Q: What does ML-DFT-r2SCAN give for Ru5Ir (P-62m)?
A: The plasma frequency is 7.6 eV.